Machine-learning estimates, not calculations

With surrogate HSE06, we obtain for the nearest-neighbour pair of one Si atom in place of a host N atom and the Sn-on-Si substitution in β-Si3N4 (remark: shallow levels aren't counted) a -1/-3 thermodynamic level below the CBM of 0.79 eV.

Calculations on Si on the O site beside In in place of one Hf atom in m-HfO2 with ML-predicted HSE06 (remark: shallow levels aren't counted) yield a transition level below conduction band (+3/+1) of 2.76 eV.

Calculations on a single Cu interstitial paired with interstitial Li at nearest-neighbour distance in 3C-SiC with ML-estimated HSE06 (remark: shallow levels aren't counted) yield a +2/0 level below the conduction band minimum of 0.59 eV.

With ML-predicted HSE06, we obtain for Mg replacing a La atom beside C at a La site in A-type La2O3 (remark: shallow levels aren't counted) an energy of the +1/0 transition below the conduction band bottom of 4.35 eV.

With ML-HSE06, we obtain for the Hf_Sr-S_O complex in tetragonal SrTiO3 (I4/mcm) (remark: shallow levels aren't counted) a +8/+6 transition level relative to the CBM (downward) of 2.41 eV.

With ML-predicted HSE06, we obtain for Te on O's site next to interstitial K in α-quartz SiO2 (P3221) (remark: shallow levels aren't counted) an energy of the +2/+1 transition below the conduction band bottom of 6.81 eV.

Calculations on the I_O-Ta_Zr pair in monoclinic ZrO2 with surrogate HSE06 (remark: shallow levels aren't counted) yield a charge transition level (+5/+4) below the conduction band minimum of 5.07 eV.

Calculations on the 1NN complex of the Be_Mg substitutional defect with the S_O substitutional defect in rock-salt MgO with surrogate HSE06 (remark: shallow levels aren't counted) yield a 0/-1 level below the conduction band minimum of 0.11 eV.

With ML-predicted HSE06, we obtain for B on Ge's site next to W on Ge's site in germanium (remark: shallow levels aren't counted) a transition level below conduction band (+1/0) of 0.18 eV.

With surrogate HSE06, we obtain for a Cu atom at an interstitial site next to a Fe interstitial in beta-Ga2O3 (remark: shallow levels aren't counted) a charge transition level (+2/+1) below the conduction band minimum of 0.9 eV.

With ML-HSE06, we obtain for Ag on the Al site paired with a Br_O substitution in alpha-Al2O3 (R-3c) (remark: shallow levels aren't counted) a +3/+1 thermodynamic level below the CBM of 7.85 eV.

Calculations on the F_Si-Sb_Si pair in zinc-blende SiGe (an ordered alloy) with surrogate HSE06 (remark: shallow levels aren't counted) yield a charge transition level (+2/+1) below the conduction band minimum of 0.68 eV.

With ML-estimated HSE06, we obtain for C substituting for O immediately neighbouring W substituting for Y in cubic Y2O3 (Ia-3) (remark: shallow levels aren't counted) an energy of the +1/0 transition below the conduction band bottom of 2.18 eV.

Calculations on Cd substituting for La paired with a Zn atom occupying a La site in rhombohedral LaAlO3 with estimated HSE06 (remark: shallow levels aren't counted) yield a ε(-2/-4) measured down from the conduction band edge of 0.15 eV.

With ML-estimated HSE06, we obtain for one Mg atom in place of a host Hf atom next to a vacancy on the Hf sublattice in HfZrO4 (Pc) (an ordered alloy) (remark: shallow levels aren't counted) a -2/-3 transition level relative to the CBM (downward) of 3.55 eV.

With estimated HSE06, we obtain for C on Ga's site next to K on Ga's site in alpha-GaN (remark: shallow levels aren't counted) a +1/0 transition level relative to the CBM (downward) of 2.35 eV.

Calculations on the Ga_Ge-Na_Ge complex in rutile GeO2 (P42/mnm) with surrogate HSE06 (remark: shallow levels aren't counted) yield a charge transition level (-2/-3) below the conduction band minimum of 1.89 eV.

Calculations on the nearest-neighbour configuration of B substituting for Sn and Zn substituting for Sn in rutile SnO2 (P42/mnm) with ML-estimated HSE06 (remark: shallow levels aren't counted) yield a -2/-3 transition level relative to the CBM (downward) of 0.77 eV.

Calculations on a single Ge atom replacing Zn and S on the O sublattice on neighbouring sites in wurtzite ZnO with ML-HSE06 (remark: shallow levels aren't counted) yield a depth of the +1/0 level below the CBM of 0.16 eV.

With estimated HSE06, we obtain for a complex of a vacancy on the Ce site and interstitial N in fluorite CeO2 (remark: shallow levels aren't counted) a +1/-1 level below the conduction band minimum of 1.86 eV.

Calculations on the Ga_Al-Na_i complex in wurtzite AlN with surrogate HSE06 (remark: shallow levels aren't counted) yield a transition level below conduction band (+1/-1) of 0.34 eV.

With surrogate HSE06, we obtain for K on the Ga sublattice as a nearest neighbour of the Cl interstitial in zinc-blende GaAs (F-43m) (remark: shallow levels aren't counted) a distance of the -1/-3 level below the conduction band of 0.04 eV.

With ML-estimated HSE06, we obtain for Be on the Sc sublattice in the first coordination shell of one C atom in place of a host O atom in bixbyite Sc2O3 (remark: shallow levels aren't counted) a distance of the -1/-3 level below the conduction band of 1.66 eV.

With surrogate HSE06, we obtain for La on the B sublattice immediately neighbouring interstitial B in h-BN (P63/mmc) (remark: shallow levels aren't counted) a +3/+2 thermodynamic level below the CBM of 5.3 eV.